These calculated values have been blurred a little, so none is exact

Calculations on interstitial lithium adjacent to substitutional iron on the gallium site (Li_i–Fe_Ga) in monoclinic Ga2O3 with approximate DFT-HSE06 yield a binding energy (positive if they attract) (Fe_Ga(-1) + Li_i(+1) → Fe_Ga–Li_i(0)) of 0.35 eV.
With approximate DFT-HSE06, we obtain for substitutional nitrogen on the arsenic site adjacent to a gallium-on-arsenic antisite defect (NAs–GaAs) in ZB GaAs a binding energy (positive if they attract) (Ga_As(-1) + N_As(0) → Ga_As–N_As(-1)) of 0.55 eV.
With approximate DFT-HSE06, we obtain for a boron-on-nitrogen antisite defect adjacent to substitutional aluminum on the boron site (BN–AlB) in h-BN [P6_3/mmc] a binding energy (positive if they attract) (Al_B(0) + B_N(-1) → Al_B–B_N(-1)) of 0.67 eV.
Calculations on F on O's site next to interstitial H in wurtzite BeO [P63mc] with approximate DFT-HSE06 yield a binding energy (positive if they attract) (F_O(-1) + H_i(-1) → F_O–H_i(-2)) of -0.01 eV.
Calculations on F on O's site next to interstitial H in rutile GeO2 [P42/mnm] with approximate DFT-HSE06 yield a binding energy (positive if they attract) (Fermi level at the conduction band's bottom) of -0.27 eV.
With approximate DFT-HSE06, we obtain for a phosphorus–gallium divacancy (VP–VGa) in zinc blende GaP (remark: v_Ga can rearrange into a lower defect; v_P can rearrange into a lower defect) a binding energy (positive if they attract) (Fermi level at the valence band's top) of 1.33 eV.
Calculations on substitutional yttrium on the hafnium site adjacent to substitutional strontium on the hafnium site (YHf–SrHf) in hafnium zirconium oxide (HfZrO4) [Pc] (an ordered alloy) with approximate DFT-HSE06 yield a binding energy (positive if they attract) (Sr_Hf(0) + Y_Hf(-1) → Sr_Hf–Y_Hf(-1)) of -0.19 eV.
Calculations on a nitrogen-on-oxygen antisite defect adjacent to substitutional aluminum on the silicon site (NO–AlSi) in Si2N2O [Cmc2_1] with approximate DFT-HSE06 yield a binding energy (positive if they attract) (Al_Si(-1) + N_O(0) → Al_Si–N_O(-1)) of -0.53 eV.
With approximate DFT-HSE06, we obtain for a tungsten vacancy adjacent to substitutional nitrogen on the selenium site (VW–NSe) in 2H-WSe2 a binding energy (positive if they attract) (N_Se(-1) + v_W(-2) → N_Se–v_W(-3)) of -0.7 eV.
With approximate DFT-HSE06, we obtain for a silicon vacancy adjacent to substitutional arsenic on the silicon site (VSi–AsSi) in zinc blende SiGe [F-43m] (an ordered alloy) (remark: As_Si–v_Si(+1) can rearrange into a lower defect) a binding energy (positive if they attract) (As_Si(+1) + v_Si(0) → As_Si–v_Si(+1)) of 0 eV.
Calculations on substitutional nitrogen on the oxygen site adjacent to substitutional fluorine on the oxygen site (NO–FO) in hafnon (HfSiO4) with approximate DFT-HSE06 (remark: F_O–N_O(+5) may not be converged; the host may rearrange around F_O–N_O(+5)) yield a binding energy (positive if they attract) (F_O(+1) + N_O(+4) → F_O–N_O(+5)) of -1.67 eV.
Calculations on a phosphorus-on-indium antisite defect adjacent to substitutional beryllium on the indium site (PIn–BeIn) in zinc blende InP [F-43m] with approximate DFT-HSE06 yield a binding energy (positive if they attract) (Be_In(-1) + P_In(+1) → Be_In–P_In(0)) of 0.23 eV.
Calculations on substitutional indium on the gallium site adjacent to substitutional arsenic on the nitrogen site (InGa–AsN) in wurtzite GaN with approximate DFT-HSE06 yield a binding energy (positive if they attract) (As_N(+1) + In_Ga(0) → As_N–In_Ga(+1)) of 0.08 eV.
With approximate DFT-HSE06, we obtain for interstitial fluorine adjacent to substitutional carbon on the oxygen site (F_i–C_O) in m-HfO2 (remark: C_O–F_i can rearrange into a lower defect; F_i can rearrange into a lower defect) a binding energy (positive if they attract) (C_O(+1) + F_i(-1) → C_O–F_i(0)) of 1.75 eV.
With approximate DFT-HSE06, we obtain for As on B's site next to Si on B's site in cubic BAs [F-43m] a binding energy (positive if they attract) (As_B(0) + Si_B(+1) + 2 e⁻ → As_B–Si_B(-1)) of 0.46 eV.
With approximate DFT-HSE06, we obtain for substitutional hafnium on the indium site adjacent to substitutional aluminum on the indium site (HfIn–AlIn) in bixbyite In2O3 [Ia-3] a binding energy (positive if they attract) (Al_In(0) + Hf_In(+1) → Al_In–Hf_In(+1)) of -0.17 eV.
With approximate DFT-HSE06, we obtain for substitutional vanadium on the silicon site adjacent to substitutional germanium on the silicon site in 4H-SiC a binding energy (positive if they attract) (between neutral defects) of 0.18 eV.
Calculations on substitutional nitrogen on the oxygen site adjacent to substitutional fluorine on the oxygen site (NO–FO) in hexagonal La2O3 with approximate DFT-HSE06 (remark: F_O–N_O(+2) has rearranged away from the named sites; the host may rearrange around F_O–N_O(+2); the host may rearrange around N_O(+1)) yield a binding energy (positive if they attract) (F_O(+1) + N_O(+1) → F_O–N_O(+2)) of 0.22 eV.
Calculations on substitutional nitrogen on the oxygen site adjacent to substitutional nitrogen on the oxygen site (NO–NO) in ZrSiO4 [I4_1/amd] with approximate DFT-HSE06 yield a binding energy (positive if they attract) (N_O(0) + N_O(0) → N_O–N_O(0)) of 1.55 eV.
Calculations on substitutional magnesium on the scandium site adjacent to substitutional fluorine on the oxygen site (MgSc–FO) in cubic Sc2O3 with approximate DFT-HSE06 yield a binding energy (positive if they attract) (F_O(+1) + Mg_Sc(0) → F_O–Mg_Sc(+1)) of 0.34 eV.
With approximate DFT-HSE06, we obtain for an indium vacancy adjacent to substitutional tellurium on the arsenic site (VIn–TeAs) in CuAu-I ordered InGaAs2 (an ordered alloy) (remark: v_In can rearrange into a lower defect) a binding energy (positive if they attract) (between neutral defects) of 1.53 eV.
With approximate DFT-HSE06, we obtain for interstitial hydrogen adjacent to a titanium vacancy (H_i–V_Ti) in tetragonal SrTiO3 (remark: sensitive to the host's soft mode; the perfect host can distort, which the reference lacks; v_Ti can rearrange into a lower defect) a binding energy (positive if they attract) (v_Ti(-4) + H_i(+1) → v_Ti–H_i(-3)) of 1.36 eV.
With approximate DFT-HSE06, we obtain for a zinc vacancy adjacent to substitutional aluminum on the zinc site (VZn–AlZn) in indium gallium zinc oxide (InGaZnO4) [P2/m] (an ordered alloy) a binding energy (positive if they attract) (Fermi level at the conduction band's bottom) of 0.98 eV.
Calculations on tin on a lattice site adjacent to gallium on a lattice site (SnSi–GaSi) in diamond cubic Si with approximate DFT-HSE06 yield a binding energy (positive if they attract) (Ga_Si(-1) + Sn_Si(0) → Ga_Si–Sn_Si(-1)) of 0.07 eV.